Estimated by a model fitted to DFT

cubic NbC(100) grown on rhombohedral LiPb(10-11) / ML-estimated r2SCAN+rVV10 / ideal work of separation (W_sep): 1.26 J m⁻²
cubic YZn(111) grown on L12 HfIr3(111) / ML-estimated r2SCAN+rVV10 / ideal work of separation (W_sep): 3.79 J m⁻²
Pmmn Cu3Al(100) on P42/mnm MoO2(100) / ML-estimated r2SCAN+rVV10 / ideal work of separation (W_sep): 1.47 J m⁻²
Pm-3n V3Sb(110) on P-6m2 NbN(10-10) / ML-estimated r2SCAN+rVV10 / ideal work of separation (W_sep): 4.19 J m⁻²